{"formula": "Sc₆TiBi₄PtO₂₁", "sg": "Cc", "xc": "ML-r2SCAN+rVV10 shifted to the HSE06 gap", "birefringence in the long-wavelength limit": 0.115}
{"formula": "Na₅Np₃Ag₃OsF₂₅", "sg": "P1̄", "xc": "ML-r²SCAN", "splitting between the top valence band and the next same-spin band [eV]": 0.068}
{"formula": "Si (100)/BP (110) junction", "xc": "ML-r2SCAN+rVV10", "interfacial dipole [eV]": -0.51}
{"formula": "Li₃AcY₂Be₂H₈F₈", "sg": "P2₁/m", "xc": "ML-r2SCAN shifted to the HSE06 gap", "real refractive index (589 nm)": 1.74}